Machine-learning estimates, not calculations

crystal, method, work of separation [J/m²]
Nb₂AlC (0001)/TiIr₃ (110) stack, estimated r2SCAN+rVV10, 6.25
CuAl₂ (101)/Ag (110) stack, estimated r2SCAN+rVV10, 2.04
In₂Si₂O₇ (010)/RbDyO₂ (101̄1) stack, estimated r2SCAN+rVV10, 1.37
Tm (0001)/PtGe (101) stack, estimated r2SCAN+rVV10, 3.95